Estimated by a model fitted to DFT

| compound | space group | system | theory | result |
|---|---|---|---|---|
| 4H-SiC | P63mc | Sb on C's site next to interstitial Fe | ML-predicted HSE06 | binding energy when E_F lies at mid-gap -0.31 eV |
| Al2O3 | R-3c | Cr migration by the interstitial mechanism, corundum, charge 0 | estimated r2SCAN | hopping barrier for long-range diffusion 2.95 eV |
| HfO2 | Pca21 | Mo on Hf's site next to Sc on Hf's site | ML-HSE06 | binding energy (positive if they attract) (Mo_Hf(0) + Sc_Hf(-1) → Mo_Hf–Sc_Hf(-1)) 0.04 eV |